These calculated values have been blurred a little, so none is exact

{"formula": "diamond-cubic C", "sg": "Fd3̄m", "case": "Znᵢ migration, q = +2", "xc": "approximate r²SCAN", "migration barrier for 3D percolation [eV]": 0.79}
{"formula": "β-Si₃N₄", "sg": "P6₃/m", "case": "Oᵢ migration, q = -2", "xc": "approximate r²SCAN", "[0 0 1] migration barrier [eV]": 0.61}
{"formula": "GeO2", "sg": "P42/mnm", "case": "F migration by the interstitial mechanism, rutile, charge -1", "xc": "approximate HSE", "[0 0 1] migration barrier [eV]": 0.35}
{"formula": "polar orthorhombic HfO₂", "sg": "Pca2₁", "case": "Pdᵢ migration, q = 0", "xc": "approximate r²SCAN", "[0 0 1] migration barrier [eV]": 1.23}
{"formula": "zinc-blende GaAs", "sg": "F4̄3m", "case": "Beᵢ migration, q = +2", "xc": "approximate HSE", "migration barrier for 3D percolation [eV]": 0.67}
{"formula": "4H-SiC", "sg": "P6₃mc", "case": "Si-vacancy-assisted migration of Si-site S, q = -2", "xc": "approximate HSE", "migration barrier within the (0 0 1) plane [eV]": 4.35}
{"formula": "hexagonal La₂O₃", "sg": "P3̄m1", "case": "O-vacancy-assisted migration of O-site Cl, q = +3", "xc": "approximate HSE", "remark": "The guest and the vacancy have formal charges of one sign, so they may repel, and be kept together only by the definition; In r2SCAN a form with the empty site further from the guest, or the host further rearranged, lies up to 0.2 eV below the lowest compact form", "migration barrier within the (0 0 1) plane [eV]": 1.11}
{"formula": "bixbyite Sc₂O₃", "sg": "Ia3̄", "case": "Hfᵢ migration, q = +2, unpaired electrons: 2", "xc": "approximate r²SCAN", "migration barrier for 3D percolation [eV]": 2.25}
{"formula": "BAs", "sg": "F-43m", "case": "Sc migration by the vacancy mechanism, zinc-blende, on B's site, paired with a vacancy of B, charge -3", "xc": "approximate r²SCAN", "migration barrier for 3D percolation [eV]": 3.18}
{"formula": "zinc-blende AlAs", "sg": "F4̄3m", "case": "Cᵢ migration, q = 0, unpaired electrons: 2", "xc": "approximate HSE", "remark": "The search reached its limit of time before it had tried every likely hop, so a lower path is likelier than usual; If the spin changes on the way, to 0 unpaired electrons, the barrier in r2SCAN could be as low as 0.93 eV; If the spin changes on the way, to 0 unpaired electrons, the barrier in HSE06 could be as low as 0.80 eV", "migration barrier for 3D percolation [eV]": 1.65}